Estimates for ideal, clean interfaces

With ML-r2SCAN+rVV10, we obtain for P4/mmm TaRu(101) on I-42d CuInTe2(110) (remark: this method failed a lab check: work of separation) a work of interfacial separation of 2.07 J m⁻².

Calculations on a HoHg(100)/HfN(100) stack with ML-r2SCAN+rVV10 yield a work of interfacial separation of 2.41 J m⁻².

Calculations on a Nb2Se3(10-1)/Pt2Ge(10-10) stack with ML-r2SCAN+rVV10 yield a work of interfacial separation of 1.08 J m⁻².

Calculations on a Ta2Ni(211)/NaLuS2(10-14) stack with ML-r2SCAN+rVV10 (remark: this method failed a lab check: work of separation) yield a work of interfacial separation of 1.7 J m⁻².